Predictions of a model fitted to DFT for possibly hypothetical materials

amorphous Ni66H34 at 1.704 g/cm³ was studied in ML-r2SCAN (remark: a learned potential made the glass), where its total dielectric constant (electronic + ionic) equals 13.

amorphous Hf26S17Se24Te33 was studied in ML-r2SCAN (remark: a learned potential made the glass), where its total dielectric constant (electronic + ionic) equals 21.

a-AsTeS (atomic ratio As:Te:S = 20:33:47) was studied in ML-r2SCAN (remark: a learned potential made the glass), where its total dielectric constant (electronic + ionic) equals 16.

a-Ge16.3Nb8.6Si7O68.1 was studied in ML-r2SCAN (remark: a learned potential made the glass), where its total dielectric constant (electronic + ionic) equals 7.4.

amorphous Ge61H39 at 1.691 g/cm³ was studied in ML-r2SCAN (remark: a learned potential made the glass), where its total dielectric constant (electronic + ionic) equals 13.

a-Ge28.3B3.8Ca2.8O65.1 was studied in ML-r2SCAN (remark: a learned potential made the glass), where its total dielectric constant (electronic + ionic) equals 6.5.

a-GaGeTeSe (atomic ratio Ga:Ge:Te:Se = 43:7:17:33) was studied in ML-r2SCAN (remark: a learned potential made the glass), where its total dielectric constant (electronic + ionic) equals 14.

Within ML-r2SCAN, a-Zn21.5Sn16.2Zr2.8O59.5 (remark: a learned potential made the glass) is found to have a total dielectric constant (electronic + ionic) of 15.

Within ML-r2SCAN, amorphous Zn49Si28In23 oxide (remark: a learned potential made the glass) is found to have a total dielectric constant (electronic + ionic) of 11.

a-Si27Mg5.5Sr4O63.5 was studied in ML-r2SCAN (remark: a learned potential made the glass), where its total dielectric constant (electronic + ionic) equals 5.7.

Within ML-r2SCAN, a-BN (atomic ratio B:N = 72:28, 2.463 g/cm3) (remark: a learned potential made the glass) is found to have a total dielectric constant (electronic + ionic) of 12.

a-Hf17.1La9.4Te5.2Si3.1O65.1 was studied in ML-r2SCAN (remark: a learned potential made the glass), where its total dielectric constant (electronic + ionic) equals 18.

a-Si–Ca–O–N (26.6 at.% Si, 15 at.% Ca, 38.5 at.% O and 19.8 at.% N) was studied in ML-r2SCAN (remark: a learned potential made the glass), where its total dielectric constant (electronic + ionic) equals 9.

a-Bi29.2La10.8O60 was studied in ML-r2SCAN (remark: a learned potential made the glass), where its total dielectric constant (electronic + ionic) equals 23.

Within ML-r2SCAN, a-SbH (atomic ratio Sb:H = 65:35, 2.042 g/cm3) (remark: a learned potential made the glass) is found to have a total dielectric constant (electronic + ionic) of 23.

Within ML-r2SCAN, a-Ta17.1Si6.2Bi4Te3.7O68.8 (remark: a learned potential made the glass) is found to have a total dielectric constant (electronic + ionic) of 16.

Within ML-r2SCAN, a-Y19.1Zr9Hf6.4Sr3O62.5 (remark: a learned potential made the glass) is found to have a total dielectric constant (electronic + ionic) of 20.

Within ML-r2SCAN, amorphous Mo91Nb9 oxide (remark: a learned potential made the glass) is found to have a total dielectric constant (electronic + ionic) of 14.

Within ML-r2SCAN, amorphous Al56Ca24Np20 oxynitride with 5% N (remark: a learned potential made the glass) is found to have a total dielectric constant (electronic + ionic) of 11.

Within ML-r2SCAN, a-GeAsSe (atomic ratio Ge:As:Se = 32:28:40) (remark: a learned potential made the glass) is found to have a total dielectric constant (electronic + ionic) of 14.

a-Al29.3Hf5Zr1.9Y2.3O61.4 was studied in ML-r2SCAN (remark: a learned potential made the glass), where its total dielectric constant (electronic + ionic) equals 11.

amorphous Hf70Si30 oxide was studied in ML-r2SCAN (remark: a learned potential made the glass), where its total dielectric constant (electronic + ionic) equals 13.

a-Hf–Zr–O–N (18.3 at.% Hf, 15.6 at.% Zr, 62.8 at.% O and 3.3 at.% N) was studied in ML-r2SCAN (remark: a learned potential made the glass), where its total dielectric constant (electronic + ionic) equals 22.

amorphous N53Si47 oxynitride with 50% N was studied in ML-r2SCAN (remark: a learned potential made the glass), where its total dielectric constant (electronic + ionic) equals 8.

amorphous Hf49Ti32Nb19 oxide was studied in ML-r2SCAN (remark: a learned potential made the glass), where its total dielectric constant (electronic + ionic) equals 23.

amorphous Co46Nb28Te26 oxide was studied in ML-r2SCAN (remark: a learned potential made the glass), where its total dielectric constant (electronic + ionic) equals 18.

Within ML-r2SCAN, a-Ti16.7Si16.7O66.7 (remark: a learned potential made the glass) is found to have a total dielectric constant (electronic + ionic) of 9.

Within ML-r2SCAN, amorphous Zn76Hf13Si11 oxide (remark: a learned potential made the glass) is found to have a total dielectric constant (electronic + ionic) of 13.

a-PTeSe (atomic ratio P:Te:Se = 50:29:21) was studied in ML-r2SCAN (remark: a learned potential made the glass), where its total dielectric constant (electronic + ionic) equals 18.

a-Si–Zr–O–N (35 at.% Si, 3 at.% Zr, 33.4 at.% O and 28.5 at.% N) was studied in ML-r2SCAN (remark: a learned potential made the glass), where its total dielectric constant (electronic + ionic) equals 7.0.

amorphous As27In35Te38 was studied in ML-r2SCAN (remark: a learned potential made the glass), where its total dielectric constant (electronic + ionic) equals 24.

Within ML-r2SCAN, a-Ta12.8Nb12.8Hf3.5O70.9 (remark: a learned potential made the glass) is found to have a total dielectric constant (electronic + ionic) of 20.